# Surrogate-model predictions for known or invented materials

Within ML-r2SCAN+rVV10, the barium magnesium antimonide BaMg2Sb2 [Pnn2, orthorhombic] (remark: without LO-TO splitting) is found to have an ω_max(Γ) of 262 cm^-1.
Within ML-r2SCAN meta-GGA, KLi2Ho9Ge3S21 [R3, rhombohedral] (remark: without LO-TO splitting) is found to have an ω_max(Γ) of 424 cm^-1.
Within ML-r2SCAN meta-GGA, BaNi3PdPt3F24 [P-1, triclinic] (remark: without LO-TO splitting) is found to have an ω_max(Γ) of 643 cm^-1.
Sc4AsTe3 [Cmmm] was studied in ML-r2SCAN meta-GGA (remark: without LO-TO splitting), where its ω_max(Γ) equals 260 cm^-1.
Within ML-r2SCAN+U, the iron bismuth fluoride FeBiF6 [P-31c, trigonal] (remark: without LO-TO splitting) is found to have an ω_max(Γ) of 571 cm^-1.
Within ML-r2SCAN meta-GGA, Th2HfO6 [P-3m1] (remark: without LO-TO splitting) is found to have an ω_max(Γ) of 653 cm^-1.
Within ML-r2SCAN meta-GGA, LuY3O6 [Ibam] (remark: without LO-TO splitting) is found to have an ω_max(Γ) of 639 cm^-1.
the radium strontium aluminum oxide RaSrAl4O8 [Imm2, orthorhombic] was studied in ML-r2SCAN meta-GGA (remark: without LO-TO splitting), where its ω_max(Γ) equals 904 cm^-1.
Within ML-PBE0, CuSrAuNbO6 [F-43m, cubic] (remark: without LO-TO splitting) is found to have an ω_max(Γ) of 813 cm^-1.
Within ML-r2SCAN+U, the zinc aluminum vanadium oxide ZnAlVO4 [Imma, orthorhombic] (remark: without LO-TO splitting) is found to have an ω_max(Γ) of 725 cm^-1.
Within ML-r2SCAN+rVV10, Ba2Te2I [C2/c, monoclinic] (remark: without LO-TO splitting) is found to have an ω_max(Γ) of 139 cm^-1.
ZrMnNO6 [C2/c] was studied in ML-PBE0 (remark: without LO-TO splitting), where its ω_max(Γ) equals 1228 cm^-1.
Within ML-r2SCAN+rVV10, ordered LaWBr0.75Cl0.25O4 [P-1, triclinic] (remark: without LO-TO splitting) is found to have an ω_max(Γ) of 981 cm^-1.
the silver bismuth oxide AgBiO2 [P21/m, monoclinic] was studied in ML-r2SCAN+rVV10 (remark: without LO-TO splitting), where its ω_max(Γ) equals 591 cm^-1.
Within ML-r2SCAN meta-GGA, Gd2ZnTi2O8 [P-4m2] (remark: without LO-TO splitting) is found to have an ω_max(Γ) of 779 cm^-1.
Within ML-r2SCAN meta-GGA, the zinc hafnium oxide Zn2HfO4 [Pbca, orthorhombic] (remark: without LO-TO splitting) is found to have an ω_max(Γ) of 728 cm^-1.
delta-TaON was studied in ML-r2SCAN meta-GGA (remark: without LO-TO splitting), where its ω_max(Γ) equals 897 cm^-1.
the rubidium mercury tin sulfide Rb2HgSnS4 [I-42m, tetragonal] was studied in ML-r2SCAN+rVV10 (remark: without LO-TO splitting), where its ω_max(Γ) equals 350 cm^-1.
SnGe4O9 [C2, monoclinic] was studied in ML-r2SCAN meta-GGA (remark: without LO-TO splitting), where its ω_max(Γ) equals 935 cm^-1.
Within ML-r2SCANh, RbHf6(CN2)2F21 [Fmm2, orthorhombic] (remark: without LO-TO splitting) is found to have an ω_max(Γ) of 2219 cm^-1.
Within ML-HSE06 hybrid DFT, BaAgTiTaSe6 [F-43m, cubic] (remark: without LO-TO splitting) is found to have an ω_max(Γ) of 297 cm^-1.
the barium platinum oxide BaPtO3 [Pca21, orthorhombic] was studied in ML-r2SCAN meta-GGA (remark: without LO-TO splitting), where its ω_max(Γ) equals 641 cm^-1.
the cesium tantalum silver sulfide Cs3TaAg2S5 [C2, monoclinic] was studied in ML-r2SCAN+rVV10 (remark: without LO-TO splitting), where its ω_max(Γ) equals 427 cm^-1.
Within ML-r2SCAN+U, CrAs3O9 [P21/c, monoclinic] (remark: without LO-TO splitting) is found to have an ω_max(Γ) of 1010 cm^-1.
RbTaO2 [P63/mmc] was studied in ML-r2SCANh (remark: without LO-TO splitting), where its ω_max(Γ) equals 676 cm^-1.
the barium aluminum sulfide BaAl2S4 [Fddd, orthorhombic] was studied in ML-r2SCAN meta-GGA (remark: without LO-TO splitting), where its ω_max(Γ) equals 512 cm^-1.
Ti3Cu4Zn2 [P-62m] was studied in ML-r2SCAN meta-GGA (remark: without LO-TO splitting), where its ω_max(Γ) equals 282 cm^-1.
ordered Rb0.25Na0.75Li3GeO4 [P21/c, monoclinic] was studied in ML-r2SCAN meta-GGA (remark: without LO-TO splitting), where its ω_max(Γ) equals 835 cm^-1.
Within ML-HSE06 hybrid DFT, Ag2TaVO6 [R3] (remark: without LO-TO splitting) is found to have an ω_max(Γ) of 888 cm^-1.
Within ML-HSEsol, YIrTeS2 [Pnma, orthorhombic] (remark: without LO-TO splitting) is found to have an ω_max(Γ) of 364 cm^-1.
ordered Ba0.5Sr0.5TiO3 [I4mm, tetragonal] was studied in ML-HSE06 hybrid DFT (remark: without LO-TO splitting), where its ω_max(Γ) equals 817 cm^-1.
Within ML-r2SCAN meta-GGA, Na2Zn(NH2)4 [C2221] (remark: without LO-TO splitting) is found to have an ω_max(Γ) of 3642 cm^-1.